Machine-learning estimates, not calculations

| Compound | Theory | Remark | Result |
|---|---|---|---|
| Ru(0001) (P63/mmc) on a Pt2Te3(0001) (R-3m) substrate | surrogate r²SCAN+rVV10 | - | work of separation (WoS) 1.97 J/m² |
| PtAl(110) (P213) on a MoGe2(001) (Pnma) substrate | surrogate r²SCAN+rVV10 | - | work of separation (WoS) 2.83 J/m² |
| Pa-3 PtP2(110) on Pnma NdScO3(100) | surrogate r²SCAN+rVV10 | - | work of separation (WoS) 1.45 J/m² |
| CsGeI3(11-20) (R3m) on a RbBr(110) (Fm-3m) substrate | surrogate r²SCAN+rVV10 | - | work of separation (WoS) 0.2 J/m² |
| PtCoO2(01-12) (R-3m) on a Cu3Ge(100) (Pmmn) substrate | surrogate r²SCAN+rVV10 | - | work of separation (WoS) 1.95 J/m² |
| TiSi(210) (Pnma) on a GdSb(100) (Fm-3m) substrate | surrogate r²SCAN+rVV10 | - | work of separation (WoS) 1.63 J/m² |
| TaC(100) (Fm-3m) on a MgSb2O6(001) (P42/mnm) substrate | surrogate r²SCAN+rVV10 | this method failed a lab check: work of separation | work of separation (WoS) 2.84 J/m² |
| Gd3GaO6(110) (Cmc21) on an Ag2ZnSiO4(010) (Pc) substrate | surrogate r²SCAN+rVV10 | - | work of separation (WoS) 1.83 J/m² |
| R-3c ScBO3(10-11) on Ima2 Ca2Ga2O5(010) | surrogate r²SCAN+rVV10 | - | work of separation (WoS) 1.21 J/m² |
| YH2(110) (Fm-3m) on a ZrSiSe(001) (P4/nmm) substrate | surrogate r²SCAN+rVV10 | - | work of separation (WoS) 1.31 J/m² |
| HoRh(100) (Pm-3m) on a TiSb2(110) (I4/mcm) substrate | surrogate r²SCAN+rVV10 | - | work of separation (WoS) 3.16 J/m² |
| BaAgP(10-10) (P63/mmc) on a CuPN2(101) (I-42d) substrate | surrogate r²SCAN+rVV10 | - | work of separation (WoS) 2.12 J/m² |
| PtSe2(0001) (P-3m1) on a Ca3BiN(110) (Pm-3m) substrate | surrogate r²SCAN+rVV10 | this method failed a lab check: work of separation | work of separation (WoS) 0.83 J/m² |
| ZnSe2(100) (Pa-3) on a HfPdSn(100) (F-43m) substrate | surrogate r²SCAN+rVV10 | - | work of separation (WoS) 2.23 J/m² |
| NbAu2(11-20) (P6/mmm) on a NdSe(100) (Fm-3m) substrate | surrogate r²SCAN+rVV10 | - | work of separation (WoS) 2.08 J/m² |
| Fm-3m Au(100) on P4/nmm CuMnAs(001) | surrogate r²SCAN+rVV10 | - | work of separation (WoS) 3.06 J/m² |
| R-3m PdCoO2(0001) on I4/mcm Fe2B(211) | surrogate r²SCAN+rVV10 | - | work of separation (WoS) 4.94 J/m² |
| TiIr3(111) (Pm-3m) on a TaSi2(0001) (P6422) substrate | surrogate r²SCAN+rVV10 | - | work of separation (WoS) 5.58 J/m² |
| Ca(110) (Fm-3m) on a ThNi2(10-10) (P6/mmm) substrate | surrogate r²SCAN+rVV10 | - | work of separation (WoS) 2.89 J/m² |
| Cu(100) (Fm-3m) on a LaAsTe(001) (Pnma) substrate | surrogate r²SCAN+rVV10 | this method failed a lab check: work of separation | work of separation (WoS) 1.49 J/m² |
| SrGa4(112) (I4/mmm) on a HfSiS(001) (P4/nmm) substrate | surrogate r²SCAN+rVV10 | - | work of separation (WoS) 0.54 J/m² |
| SnS2(0001) (P-3m1) on a ZnSiO3(110) (C2/c) substrate | surrogate r²SCAN+rVV10 | - | work of separation (WoS) 0.29 J/m² |
| Y5Ge3(10-10) (P63/mcm) on an Ag(100) (Fm-3m) substrate | surrogate r²SCAN+rVV10 | - | work of separation (WoS) 2.17 J/m² |
| TiSi2(001) (Fddd) on a Ta(100) (Im-3m) substrate | surrogate r²SCAN+rVV10 | - | work of separation (WoS) 4.17 J/m² |
| Im-3m V(110) on P-62m Pd2Si(10-10) | surrogate r²SCAN+rVV10 | - | work of separation (WoS) 4.42 J/m² |
| ScGe(111) (Cmcm) on a Mo(100) (Im-3m) substrate | surrogate r²SCAN+rVV10 | - | work of separation (WoS) 3.5 J/m² |
| P(010) (Cmce) on a ScVO4(101) (I41/amd) substrate | surrogate r²SCAN+rVV10 | - | work of separation (WoS) 0.44 J/m² |
| Pm-3m HoTl(111) on P-3m1 SrMg2Sb2(0001) | surrogate r²SCAN+rVV10 | this method failed a lab check: work of separation | work of separation (WoS) 1.28 J/m² |
| Li(111) (Im-3m) on a Ti3Ge(110) (I-4) substrate | surrogate r²SCAN+rVV10 | - | work of separation (WoS) 1.74 J/m² |
| Pd3Sn(110) (Pm-3m) on a Nb2O5(001) (C2/c) substrate | surrogate r²SCAN+rVV10 | this method failed a lab check: work of separation | work of separation (WoS) 0.92 J/m² |
| Rh(111)/corundum-structured Al2O3(01−12) interface | surrogate r²SCAN+rVV10 | this method failed a lab check: a work of adhesion's change between two substrates | interfacial cleavage energy 1.58 J/m² |
| PdSi(101) (Pnma) on a Nb3B2(110) (P4/mbm) substrate | surrogate r²SCAN+rVV10 | - | work of separation (WoS) 3.97 J/m² |